Task: estimate the ML-r2SCAN result for LiCa3VN4 (P-1).
Answer: bulk elastic modulus 93 GPa

Task: estimate the ML-r2SCAN result for TiRh5Ga4 (P4/mmm).
Answer: bulk elastic modulus 211 GPa

Q: What does ML-r2SCAN+rVV10 give for ordered MnTeSe1.2S0.8 (P2)?
A: The bulk elastic modulus is 31.5 GPa.

Q: What does ML-r2SCAN give for Mo4AuAl3 (Pmm2)?
A: The bulk elastic modulus is 197 GPa.